According to ML-r²SCAN+rVV10, the (1 1 6) face of tetragonal cesium lithium magnesium sulfide (CsLiMgS2) in I-4m2 has a specific surface energy of 0.53 J m⁻².